# Predictions of a model fitted to DFT for known or invented materials (not simulated directly)

Within ML-HSE06 + SOC, the junction between GaSb and AlP₀.₁₈₇₅As₀.₈₁₂₅, strained to GaAs (001) (remark: this method failed a lab check) is found to have a valence band discontinuity ΔEv (positive if higher in the first layer) of 1.81 eV.